Surrogate-model predictions

When vacancy-assisted Mo on C sites (with V_C) [+1] in SiC in F-43m (3C) is calculated with ML-estimated r2SCAN, the diffusion barrier is 5.9 eV.